This document contains no calculations or measurements, only machine-learned estimates of what each named method would give. Some random noise has been added.

ML-estimated HSE06 predicts the stepwise interstitial binding energy for the Ta_i defect bound to the vacancy-centred B2V cluster in Ge (Fd-3m) (remark: all defects neutral) to be about 4.7 eV.
The table lists the ML-estimated r2SCAN interface segregation energy (lowest-energy interface site minus semiconductor bulk site) for a substitutional B atom located at the Ge(001)/LaPb3 boundary (remark: an idealized interface) as -0.6 eV.
Turning to the ScPd2Ga/Si(001) heterointerface hosting a single N interstitial (remark: an idealized interface), the ML-estimated r2SCAN interface segregation energy amounts to -1.65 eV.
Within ML-estimated HSE06, the neutral-state binding energy for substitutional Cl on the O site directly beside W on the Zr sublattice in ZrO2 comes to 3.12 eV.
ML-estimated r2SCAN | the Te_Ge substitutional defect sitting between the Ga film and the Ge(001) surface (remark: an idealized interface) | segregation energy per atom (most stable interface position minus a position inside the semiconductor) | -2.2 eV
Next is the Ru(0001)/rock salt-type SrO(110) interface after the addition of O at a dose of 3.6e14 cm^-2 (remark: not checked against measurements), where ML-estimated r2SCAN puts the work of separation after relaxation at about 1.0 J/m2.
The value we adopt for the ML-estimated r2SCAN segregation energy per dopant atom of the Zn-on-Si substitution at the junction of ScGe and Si(001) (remark: an idealized interface) is -1.72 eV.
As for an interface between Pb (fcc) and Si(001) containing the Ge-on-Si substitution (remark: an idealized interface), the segregation energy (energy change on moving the dopant from inside the semiconductor to its most stable interface site) with ML-estimated r2SCAN comes out at -0.21 eV.
For the interfacial segregation energy (energy at the preferred interface site, taking the semiconductor interior as zero) for Ge substituting for Si in the interfacial region of TiNi2Ga/Si(111) (remark: an idealized interface), the ML-estimated r2SCAN value is about 0.3 eV.
Based on ML-estimated HSE06, the binding energy (cost of moving the two defects far apart, all species neutral) for one Nb atom in an interstitial position and vanadium on the Si sublattice in adjacent positions in the α-quartz SiO2 lattice is estimated at 3.0 eV.
Here the complex binding energy (sum of the two neutral formation energies minus that of the neutral pair) for an interstitial Ta atom adjacent to Na occupying one Ge site in SiGe is given by ML-estimated HSE06 as about 2.52 eV.
